Estimates, from a fitted model

Columns: ML-estimated band gap [eV]; ML-estimated formation enthalpy [eV/atom]; ML-estimated Debye temperature [kelvin]
Cmcm BaDyCuSe3: 1.96 -1.79 222
Na2Zn0.7Cd0.3SnS4: 2.62 -0.98 226
Fm$\bar{3}$m Pb$_{0.97}$Ba$_{0.03}$S: 0.46 -0.55 191
Cd0.06Ga0.94Te0.06As0.94: 1.29 -0.39 317
SrBa$_{2}$TeO$_{6}$: 4.12 -2.66 368
HgAg$_{2}$GeTe$_{4}$: 0.39 -0.11 151
EuMnAsS4: 1.68 -1.09 237
R3c Sr3P2S8: 3.41 -1.45 271
ZrSr$_{2}$Te$_{2}$O$_{2}$: 1.65 -2.59 250
SnCuH$_{2}$S$_{4}$: 1.59 -0.33 263
InYBa$_{2}$O$_{5}$: 3.77 -2.95 338
Cs0.5Rb0.5SbS2O8: 4.57 -1.68 248
Pnn2 H$_{2}$TiTeSe$_{6}$: 1.26 -0.40 194
Cd$_{0.75}$Ga$_{2.05}$In$_{0.05}$Ag$_{0.2}$Te$_{4}$: 1.26 -0.46 189
Pnma Ca$_{0.92}$Ba$_{0.08}$FeSeO: 1.75 -1.85 292
P63mc Al4GeC4: 2.27 -0.15 726
AgH$_{4}$C$_{2}$Se$_{2}$N$_{3}$: 3.33 0.09 183
Sn$_{0.95}$Cu$_{0.05}$S$_{2}$: 1.83 -0.49 237
In$_{0.97}$Ga$_{0.03}$P: 1.41 -0.35 306
Yb2BaO4: 4.36 -3.55 351
Eu(AlS2)2: 2.98 -1.76 303
Mn$_{2}$La$_{2}$O$_{7}$: 1.72 -2.90 482
Ga$_{2}$Na$_{2}$GeTe$_{6}$: 1.30 -0.54 150
FePO: 0.51 -1.23 767
KSi$_{1.94}$Co$_{0.06}$Se$_{4}$: 2.28 -0.84 173
Li$_{0.33}$Zn$_{0.9}$Ge$_{1.1}$Ga$_{0.67}$N$_{3}$: 3.12 -0.49 581
I4/m MgSr$_{2}$SO$_{6}$: 5.95 -2.75 532
Ca$_{0.2}$Ba$_{0.8}$MnTe$_{3}$: 0.34 -1.00 175
C$_{0.6}$N$_{0.4}$: 4.59 0.41 447
TeAl$_{4}$CdSb$_{4}$: 1.70 -0.30 247
Bi$_{2}$S$_{2.55}$O$_{0.45}$: 0.85 -0.46 191
Lu$_{0.9}$Ho$_{0.1}$VO$_{4}$: 3.74 -3.15 408